At the ML-r²SCAN with HSE06's shift level, Si21.2Nb10.4O68.4 glass (remark: a learned potential made the glass; this method failed a lab check) shows an estimated Tauc gap of 4.79 eV. At the ML-r²SCAN+rVV10 level, the NiAl(110)–rutile-type TiO2(100) interface (remark: this method failed a lab check) shows a work of separation of 0.83 J m-2. At the ML-r²SCAN+rVV10 level, the (11-1) face of monoclinic CsPaGeO5 (C2/c, no. 15) (from the bulk band edges) shows an ionisation energy of 6.02 eV. At the ML-r²SCAN with HSE06 band edges level, Si replacing P in monoclinic MnP4 (manganese tetraphosphide) (Cc, no. 9) (remark: further charges may be stable) shows a (0/1-) acceptor level above the valence band of 0.18 eV. At the ML-HSE06 hybrid DFT level, tetragonal Hg4BeAs2Br4 (I-4, no. 82) shows an estimated energy band gap of 2.21 eV. At the ML-HSE06 hybrid DFT level, orthorhombic Ra4Zr3O10 (Pbca, no. 61) shows a ΔHf of -3.20 eV per atom. According to ML-r2SCAN meta-GGA, triclinic BaLaF6 (P-1, no. 2) has a mh* of 8.9 m_0. At the ML-r2SCAN meta-GGA level, a-SiO2/(Bi,Ce)Ox/a-HfO2 (Bi:Ce = 75:25 in the interlayer) (remark: a learned potential made the glass; this method failed a lab check; the HfO2 is largely crystalline) shows a threshold voltage shift of -0.640 V. According to ML-r²SCAN with HSE06 band edges, Na on Se's site in Na2PuSbSe4 (P2/m) (in the growth that favours it most) (remark: further charges may be stable) has a defect formation energy E^f for a mid-gap Fermi level of 1.98 eV. According to ML-HSE06 hybrid DFT, As replacing S in rhombohedral Sb2Te2S (R-3m, no. 166) (remark: further charges may be stable) has a (0/1-) acceptor level above the valence band of 0.00 eV. At the ML-r²SCAN+rVV10 level, the TiOCl bilayer (remark: this method failed a lab check) shows a work of separation of 0.223 J m-2. According to ML-r²SCAN+D4, orthorhombic La4Si2Sb6Se5 (Imm2, no. 44) has a bulk elastic modulus of 58 GPa. According to ML-r2SCAN meta-GGA, a-SiO2/(P,Sm)Ox/a-HfO2 (P:Sm = 75:25 in the interlayer) (remark: a learned potential made the glass; this method failed a lab check; the HfO2 is largely crystalline) has a threshold voltage shift of -0.457 V. At the ML-r2SCAN meta-GGA level, Nd3Ta2N4 (Immm) shows a plasma energy ħω_p of 3.10 eV. At the ML-r2SCAN meta-GGA level, hexagonal Ti5V2Ge2N4 (P63/mmc, no. 194) shows an estimated energy band gap of 0.00 eV. At the ML-DFT (PBEsol) level, the (210) surface of AsHO2 (Pna21) shows a γ_surf of 0.13 J m-2. According to ML-r2SCAN meta-GGA, monoclinic Ba3Nb5O14N (P2, no. 3) has an ion-clamped dielectric constant (r²SCAN) of 5.16. At the ML-r²SCAN+rVV10 level, triclinic Zr(CO3)2 (zirconium dicarbonate) (P-1, no. 2) shows a mh* of 3.5 m_0. At the ML-r²SCAN+rVV10 level, the FeC2N2Se2 bilayer (remark: this method failed a lab check) shows a work of separation of 0.226 J m-2. According to ML-HSE06 hybrid DFT, the (0001) face of rhombohedral Al4ZnCdP4S2 (R3, no. 146) (from the bulk band edges) has an ionisation energy of 6.12 eV. According to ML-r2SCAN meta-GGA, monoclinic Ho4Cr3Ir3Pt10 (C2/c, no. 15) has a bulk elastic modulus of 191 GPa. According to ML-r2SCAN meta-GGA, tetragonal TbLa2 (I4/mmm, no. 139) (remark: 4f levels left out) has an estimated energy band gap of 0.00 eV. According to ML-PBEsol+SOC, orthorhombic NbAg2 (Cmme, no. 67) has an electrical resistivity at 300 K of 9.7 μΩ cm. At the ML-r²SCAN+rVV10 level, Ge2AsSe6 (C2/c) shows a plasma energy ħω_p of 1.63 eV. At the ML-r²SCAN+U level, rhombohedral KCoO2 (R-3m, no. 166) (remark: without LO-TO splitting) shows a highest Γ-point phonon frequency of 594 cm^-1. At the ML-r2SCAN meta-GGA level, the (110) face of cubic ZrCa (Fm-3m, no. 225) shows an energy of chlorine adsorption with the regularized-restored SCAN (r²SCAN) functional of -3.16 eV. At the ML-r²SCAN with HSE06 band edges level, the interface between YZn and β-Ga2O3(100) (remark: this method failed a lab check) shows an n-type barrier height of 0.03 eV. According to ML-r²SCAN with HSE06 band edges, VP on CdZnTe2(110) (remark: this method failed a lab check) has an n-type barrier height of 0.67 eV. According to ML-r2SCAN meta-GGA, the (10-11) surface of CaIrO3 (R-3) has a γ_surf of 1.16 J m-2. According to ML-r²SCAN with HSE06's shift, amorphous Ge18As23Se59 (remark: a learned potential made the glass; this method failed a lab check) has an estimated Tauc gap of 1.62 eV. According to an ML model of the study of a defect (r²SCAN, against HSE06's band edges), O vacancy in Ag2InAlO4 (R-3m) (remark: further charges may be stable) has a ΔHf of the defect at EF = E_VBM + Eg/2 in its most favorable growth limit of 2.80 eV. According to ML-r2SCAN meta-GGA, monoclinic BaScGa3O7 (P21, no. 4) (calculated at 300 K) has an isotopically pure lattice thermal conductivity of 2.34 W/m·K.